ML-r²SCAN+rVV10 gives a sodium(110)/monazite-type lanthanum phosphate (001) stack (remark: this method failed a lab check) an ideal work of separation of 0.53 J m⁻².
ML-HSE06 + SOC gives the gallium antimonide/CdS₀.₅₆₂₅Se₀.₄₃₇₅ heterojunction on Hg₀.₃₁₂₅Cd₀.₆₈₇₅Se(110) (remark: this method failed a lab check) a conduction-band edge of CdS₀.₅₆₂₅Se₀.₄₃₇₅ above that of GaSb of -0.67 eV.
ML-r²SCAN+rVV10 gives a-Hf₀.₅₆W₀.₃₁Si₀.₁₃O₂.₃₁ (remark: a learned potential made the glass) an E of 77 GPa.
ML-r²SCAN with HSE06 band edges gives lithium on the bismuth site in BiSb₃Se₆ in P2₁/m (remark: further charges may be stable) a transition level ε(0/1−) measured from the VBM of 0.00 eV.